Predictions of a model fitted to DFT for materials that may not exist (not first-principles results).

| Formula | Space group | System | Theory | Close anti-site pair energy [eV] |
|---|---|---|---|---|
| CoNiAl | Pnma | single Co ↔ Ni site swap, charge: 0 | ML-r2SCAN meta-GGA | -0.03 |
| CaBi2O4 | C2/m | single Bi ↔ Ca site swap, charge: 0 | ML-r2SCAN+rVV10 | 1.09 |
| CaCd2As2 | Pnma | As and Cd on each other's sites, charge: 0 | ML-r2SCAN meta-GGA | 2.44 |
| Gd6MoO12 | R-3 | single Gd ↔ Mo site swap, charge: 0 | ML-r2SCAN meta-GGA | 1.41 |
| AgRhO2 | R-3m | single Ag ↔ Rh site swap, charge: 0 | ML-r2SCAN meta-GGA | 3.67 |
| RhAl2 | Fm-3m | single Al ↔ Rh site swap, charge: 0 | ML-r2SCAN meta-GGA | 2.26 |
| FeInGaO4 | P2/m | single In ↔ Fe site swap, charge: 0 | ML-r2SCAN+U | 0.08 |
| Co7Ir | Fm-3m | single Ir ↔ Co site swap, charge: 0 | ML-r2SCAN meta-GGA | -0.08 |
| FeGa2Se4 | I-4 | single Se ↔ Ga site swap, charge: 0 | ML-r2SCAN meta-GGA | 3.42 |
| CsCl-type iron monoaluminide | - | single Al ↔ Fe site swap, charge: 0 | ML-r2SCAN meta-GGA | 0.96 |
| Ba4CoBi8PdPt6 | P-4m2 | single Ba ↔ Pt site swap, charge: 0 | ML-r2SCAN meta-GGA | 3.31 |
| CuInBi4Se8 | F-43m | single Cu ↔ In site swap, charge: 0 | ML-r2SCAN meta-GGA | 0.52 |
| NiWF6 | R-3 | Ni and W on each other's sites, charge: 0 | ML-r2SCAN+U | 2.65 |
| RaIrO3 | C2/c | single Ra ↔ Ir site swap, charge: 0 | ML-r2SCAN meta-GGA | 5.48 |
| NbPdZn2 | Fm-3m | single Pd ↔ Nb site swap, charge: 0 | ML-r2SCAN meta-GGA | 0.38 |
| YAlTiO5 | C2/c | Al and Ti on each other's sites, charge: 0 | ML-r2SCAN meta-GGA | 0.77 |
| palladium diarsenide | Pnnm | single Pd ↔ As site swap, charge: 0 | ML-r2SCAN meta-GGA | 2.21 |
| Na3In9SbAs9 | P1 | As and Sb on each other's sites, charge: 0 | ML-r2SCAN meta-GGA | -0.16 |
| Sc3Co4Al | Pmmm | single Al ↔ Co site swap, charge: 0 | ML-r2SCAN meta-GGA | 0.67 |
| Sr3Al2Si2 | Immm | single Al ↔ Si site swap, charge: 0 | ML-r2SCAN meta-GGA | 0.50 |
| Ag4ClF3 | Pmmn | Cl and F on each other's sites, charge: 0 | ML-r2SCAN meta-GGA | 0.55 |
| Co2MnIr | Pmn21 | single Co ↔ Mn site swap, charge: 0 | ML-r2SCAN meta-GGA | -0.05 |
| Ti3Cu2Al4 | C2/m | single Cu ↔ Al site swap, charge: 0 | ML-r2SCAN meta-GGA | 0.41 |
| Ga2SbN | I-42d | single Ga ↔ Sb site swap, charge: 0 | ML-r2SCAN+rVV10 | 1.87 |